Predictions of a model fitted to DFT for real and hypothetical materials (not first-principles results).

| Formula | Space group | Method | Electron band mass [mₑ] |
|---|---|---|---|
| Er₅B₂F₉ | P2₁/c | ML-r2SCAN+rVV10 | 1.36 |
| BeMgSm₂GeO₇ | P6₃/m | ML-r²SCAN | 0.53 |
| CrCs₃O₄ | Fm-3m | ML-r2SCAN+U | 8.0 |
| Re₂O₅F₄ | P2₁/c | ML-r2SCAN+rVV10 | 11.0 |